Formula & Space group & Theory & Percentage of solar radiation absorbed by an opaque slab [%] \\
\hline
Mg2Sc17In4Ir6 & Pm & ML-r2SCAN & 46.4 \\
Ga2AlPd2RhY3 & Amm2 & ML-r2SCAN & 42.7 \\
ScLa3S4 & Cmmm & ML-r²SCAN+rVV10 & 36.4 \\
Au6Y2Cs & P6/mmm & ML-r2SCAN & 44.6 \\
Ti2SiNi2C & P4/mcc & ML-r2SCAN & 46.5 \\
Ru2EuGe2 & I4/mmm & ML-r2SCAN & 51.4 \\
Sc2Rh5Al & Pbam & ML-r2SCAN & 40.5 \\
RuLaSb2 & P4/nmm & ML-r2SCAN & 44.3 \\
Ca2Ir2Si2B & C2/m & ML-r2SCAN & 55.0 \\
Mg5Pt6Nb & Cmmm & ML-r2SCAN & 36.2 \\
PdIr2RuLa6 & R3 & ML-r2SCAN & 47.2 \\
Mg2YLaSr & I4mm & ML-r2SCAN & 38.3 \\
Hf4Os5Al & P4/mmm & ML-r2SCAN & 50.1 \\
Cu7Pt3 & C2/m & ML-r2SCAN & 31.7 \\
Pd5IrMg6 & Cmmm & ML-r2SCAN & 30.7 \\
Mg8Zr16Si3Sn21Pd32 & P6/mmm & ML-r2SCAN & 44.9 \\
Ag5IrSr & P4/mmm & ML-r2SCAN & 40.3 \\
Cu2AlTi3Mg4 & I-4 & ML-r2SCAN & 39.4 \\
La6CIr2Au & R3 & ML-r2SCAN & 48.2 \\
Ir5Pd2 & Pbam & ML-r2SCAN & 19.6 \\
Ba6Rh2La & C2/m & ML-r2SCAN & 50.4 \\
Ca2MgNi3Al4 & P-4m2 & ML-r2SCAN & 29.1 \\
La6Rh5Al & Immm & ML-r2SCAN & 43.1 \\
Al2InMn & Immm & ML-r2SCAN & 37.1 \\